Estimates, from a fitted model

Columns: ML-estimated mean atomic volume [Å³]; ML-estimated Debye temperature θ_D [K]; ML-estimated volume modulus [GPa]; ML-estimated enthalpy of formation [eV/at.]; ML-estimated highest phonon frequency [wavenumbers]
LiFe0.26Mn1.74O4 = 10.03 519 128 -2.05 660
KCsPNiO4F (P2_1/c) = 15.89 324 46.4 -2.39 1116
TlPd2Se2S2 = 21.9 179 36.3 -0.33 367
SrSb2Te4 = 33.2 172 32.8 -0.59 158
SmAgS2 = 22.3 242 65 -1.53 279
Mg0.53Al2Fe0.47O4 = 9.65 778 201 -3.16 812
AlCa4NbO8 (P2_1/c) = 12.52 564 125 -3.32 815
Ba6CuH12N8F2 = 14.12 268 36.3 -0.95 3131
Rb5YbCr4O16 = 18.05 252 30.3 -2.22 975
ScZnAu = 18.06 273 108 -0.67 228
Rb6As4C3O3 = 27.5 160 16.5 -0.75 1572
Rb2Li4Mn3N12O24 = 12.21 307 34.7 -0.90 1464
K3YSi2Se7 = 28.8 190 22.0 -1.31 484
SmSn2Ru2 = 20.6 246 113 -0.49 248
TiH6O3F4 = 9.35 364 21.7 -1.92 2938
Nd2EuBeO5 = 12.86 404 138 -3.50 738